These calculated values have been blurred a little, so none is exact.

Note on the La(Sr)-H(i) associate in antiferrodistortive TiSrO3 (remark: sensitive to the host's soft mode; the perfect host can distort, which the reference lacks): association energy (neutral pair from neutral constituents, energy cost of separating the pair) with approximate HSE06 is about -0.35 eV.
Next is the chlorine–vacancy pair moving on the oxygen sublattice in SnO2 (P42/mnm, rutile, charge state +1) (remark: The lowest form has the vacancy as far from the guest as the definition allows, so they may repel, and be kept together only by the definition), where approximate r2SCAN puts the energy of the highest saddle point for an impurity jump at 2.52 eV.
Approximate r2SCAN puts the energy at the As site in bulk GaAs relative to the main interface site for Al0.25Ga0.75As on (001) GaAs with Te substitution for As at the interface (at a coverage of 1.56 × 10¹⁴ atoms cm⁻²) at about 0.0 eV.
Note that the approximate r2SCAN upper-bound migration energy E_m parallel to the (0 1 0) plane for diffusion of interstitial palladium in ZrHfO4 (Pc, ordered ferroelectric, charge state +2) is 2.0 eV.
Result for the Cl(O)-V(O) associate in zincite (ZnO), approximate HSE06 level, association energy (E_F at the CBM, energy cost of separating the pair): 0.08 eV.
[approximate r²SCAN+rVV10] The W_sep for a chalcopyrite AgAlTe2(110)/hexagonal Al5C3N(0001) stack is about 0.06 J/m².
System: F on O's site next to a vacancy of O in rutile TiO2 (P42/mnm) (remark: sensitive to the host's soft mode); functional: approximate HSE06; association energy (Fermi level at the host's own trapped electron's level, energy cost of separating the pair): about 0.0 eV.
[approximate HSE06] The metastable (-/2-) level's depth below the conduction band minimum for the Ag(Zn)-H(i) associate in sphalerite (ZnS) is 0.6 eV.
When a tetragonal Ni2B(110)/tetragonal MnPd(110) stack is treated with approximate r²SCAN+rVV10, the W_sep is 3.8 J/m².
In the approximate r2SCAN description of tin replacing germanium or silicon at the interface of Si0.5Ge0.5 grown on (001)-oriented germanium (at a coverage of 1.55 × 10¹⁴ atoms cm⁻²) (remark: the alloy is an ordered stand-in), the change in the band offsets of Si0.5Ge0.5 relative to Ge is about 0.00 eV.
For the molybdenum–vacancy pair moving on the aluminum sublattice in Al (Fm-3m, fcc), the approximate r2SCAN energy of the highest saddle point for an impurity jump is about 2.7 eV.
Note that the approximate r²SCAN+rVV10 W_sep for Pd(111) on MoO2(100) (tugarinovite structure) is 2.0 J/m².
Method: approximate r2SCAN; property: interface segregation energy with respect to a bulk-like site in Si0.25Ge0.75; structure: substitutional Te on Ge or Si sites at the Ge/Si0.25Ge0.75(001) interface (at a coverage of 0.79 × 10¹⁴ atoms cm⁻²) (remark: the alloy is an ordered stand-in); value: about 0.0 eV.
For reference, the approximate HSE06 interface segregation energy with respect to a bulk-like site in GaSb for InAs on (001) GaSb with Cd substitution for Ga at the interface (at a coverage of 1.33 × 10¹⁴ atoms cm⁻²) is about -0.01 eV.
